Task: estimate the ML-r²SCAN+rVV10 result for amorphous ZrYON (23.8 at.% Zr, 20.3 at.% Y, 11.7 at.% O and 44.2 at.% N) (remark: a learned potential made the glass).
Answer: E 126 GPa

Q: What does ML-r²SCAN+rVV10 give for amorphous Si-Sn-Ge (36 at.% Sn and 21 at.% Ge, balance Si) (remark: a learned potential made the glass)?
A: The E is 72 GPa.

Q: What does ML-r²SCAN+rVV10 give for amorphous titanium tungsten tantalum oxide (Ti0.67W0.24Ta0.09O2.285) (remark: a learned potential made the glass)?
A: The E is 84 GPa.

Task: estimate the ML-r²SCAN+rVV10 result for amorphous HfZrON (22.4 at.% Hf, 13.8 at.% Zr, 46.6 at.% O and 17.2 at.% N) (remark: a learned potential made the glass).
Answer: E 156 GPa

Task: estimate the ML-r²SCAN+rVV10 result for amorphous germanium titanium zirconium calcium oxide (Ge0.64Ti0.16Zr0.15Ca0.05O1.95) (remark: a learned potential made the glass).
Answer: E 68 GPa

Q: What does ML-r²SCAN+rVV10 give for amorphous Zn-Ge-Pb-O (cation ratio Zn:Ge:Pb = 78:16:6) (remark: a learned potential made the glass)?
A: The E is 79 GPa.

Task: estimate the ML-DFT (r2SCAN) result for amorphous Co50B32Cr18 (remark: a learned potential made the glass; the modulus is about 15% above a fully relaxed glass's).
Answer: E 206 GPa

Task: estimate the ML-DFT (r2SCAN) result for Ca-K-La glass (19 at.% K and 11 at.% La, balance Ca) (remark: a learned potential made the glass; the modulus is about 15% above a fully relaxed glass's).
Answer: E 15.9 GPa

Task: estimate the ML-r²SCAN+rVV10 result for amorphous W49Al26Fe25 oxide (remark: a learned potential made the glass).
Answer: E 51.6 GPa

Task: estimate the ML-r²SCAN+rVV10 result for amorphous Ta54Co43Ge3 oxide (remark: a learned potential made the glass).
Answer: E 93 GPa

Task: estimate the ML-r²SCAN+rVV10 result for amorphous Si68Na32 oxide (remark: a learned potential made the glass).
Answer: E 52.5 GPa

Task: estimate the ML-r²SCAN+rVV10 result for amorphous Se-Si-Sb (37 at.% Si and 16 at.% Sb, balance Se) (remark: a learned potential made the glass).
Answer: E 25.4 GPa

Q: What does ML-r²SCAN+rVV10 give for amorphous Se-In-S (33 at.% In and 7 at.% S, balance Se) (remark: a learned potential made the glass)?
A: The E is 30.3 GPa.

Task: estimate the ML-r²SCAN+rVV10 result for amorphous Te-Ge-S-Sb (29 at.% Ge, 18 at.% S and 4 at.% Sb, balance Te) (remark: a learned potential made the glass).
Answer: E 21.1 GPa

Task: estimate the ML-r²SCAN+rVV10 result for amorphous Zn39Si33Nb15Al13 oxide (remark: a learned potential made the glass).
Answer: E 81 GPa

Task: estimate the ML-r²SCAN+rVV10 result for amorphous zinc silicon oxide (Zn0.61Si0.39O1.39) (remark: a learned potential made the glass).
Answer: E 78 GPa

Task: estimate the ML-r²SCAN+rVV10 result for amorphous Te-Se-Ge (38 at.% Se and 15 at.% Ge, balance Te) (remark: a learned potential made the glass).
Answer: E 16.7 GPa

Task: estimate the ML-r²SCAN+rVV10 result for amorphous Sn-Nb-O (cation ratio Sn:Nb = 83:17) (remark: a learned potential made the glass).
Answer: E 119 GPa

Task: estimate the ML-r²SCAN+rVV10 result for amorphous SiBON (30.5 at.% Si, 9.6 at.% B, 28.7 at.% O and 31.1 at.% N) (remark: a learned potential made the glass).
Answer: E 142 GPa

Q: What does ML-r²SCAN+rVV10 give for amorphous Si53Bi28Ga19 oxide (remark: a learned potential made the glass)?
A: The E is 59 GPa.

Task: estimate the ML-r²SCAN+rVV10 result for amorphous aluminum hafnium tantalum oxide (Al0.55Hf0.24Ta0.21O1.83) (remark: a learned potential made the glass).
Answer: E 140 GPa

Q: What does ML-r²SCAN+rVV10 give for amorphous SiZrON (20 at.% Si, 18.5 at.% Zr, 30.8 at.% O and 30.8 at.% N) (remark: a learned potential made the glass)?
A: The E is 144 GPa.

Q: What does ML-r²SCAN+rVV10 give for amorphous HfAlON (30.8 at.% Hf, 10.3 at.% Al, 22.4 at.% O and 36.5 at.% N) (remark: a learned potential made the glass)?
A: The E is 171 GPa.

Task: estimate the ML-DFT (r2SCAN) result for Fe-B-Mo glass (12 at.% B and 10 at.% Mo, balance Fe) (remark: a learned potential made the glass; the modulus is about 15% above a fully relaxed glass's).
Answer: E 158 GPa